{"compound": "La2NiPSb", "space_group": "#11", "method": "ML-DFT-r2SCAN", "elastic constant (C13) [GPa]": 49}
{"compound": "Mg9Zn6Fe15Ni4Pt6", "space_group": "#160", "method": "ML-DFT-r2SCAN", "elastic constant (C13) [GPa]": 78}
{"compound": "LiFeMo4O10", "space_group": "Pnc2", "method": "ML-r2SCAN+U and HSE06", "elastic constant (C13) [GPa]": 114}
{"compound": "Ba4Zn10Ga3Ag4", "space_group": "#88", "method": "ML-DFT-r2SCAN", "elastic constant (C13) [GPa]": 35}